{"compound": "ScSbSi", "space_group": "No. 194", "method": "ML-r2SCAN meta-GGA", "crystal density [g cm⁻³]": 4.9}
{"compound": "Rh2LaNa3O6", "space_group": "No. 12", "method": "ML-r2SCAN shifted to the HSE06 gap", "estimated onset energy in excess of the band gap E_g [eV]": 0.15}
{"compound": "CuCoZr", "space_group": "No. 63", "method": "ML-r2SCAN meta-GGA", "D(E_F) [per eV per atom]": 0.7}
{"compound": "Ag3Sc3GeSe7", "space_group": "No. 148", "method": "ML-r2SCAN meta-GGA", "lattice vibrational free energy at 1000 K [meV/atom]": -481}
{"compound": "Hf2Zn2C", "space_group": "R-3m", "system": "neutral Zn vacancy, Zn-rich", "method": "ML-r2SCAN meta-GGA", "formation energy of the unrelaxed defect [eV]": 1.1}
{"compound": "ZnCu2Dy", "space_group": "No. 225", "method": "ML-r2SCAN meta-GGA", "daylight transmission at 10 nm thickness [%]": 45}
{"compound": "PbSe2F10", "space_group": "Cm", "method": "ML-r2SCAN+rVV10", "lattice vibrational free energy at 298 K [meV/atom]": 4}
{"compound": "TlSb(SO4)2", "space_group": "R-3", "method": "ML-r2SCAN shifted to the HSE06 gap + SOC", "E_onset (direct absorption, α = 1/μm) [eV]": 4.6}
{"compound": "AlIn3P4", "space_group": "No. 121", "system": "P self-interstitial (P(i))", "method": "ML-HSE06 hybrid DFT", "remark": "further charges may be stable", "(0/1+) donor level below the conduction band [eV]": 0.9}
{"compound": "AuRb2I5", "space_group": "No. 107", "method": "ML-r2SCAN+rVV10 shifted to the HSE06 gap", "estimated onset energy in excess of the band gap E_g [eV]": 0.04}
{"compound": "CoSiTe", "space_group": "No. 61", "method": "ML-r2SCAN meta-GGA", "transverse contraction ratio": 0.19}
{"compound": "Ag5RhF8", "space_group": "I-4", "method": "ML-r2SCAN meta-GGA", "first-order pressure coefficient of the electronic gap [meV/GPa]": 7}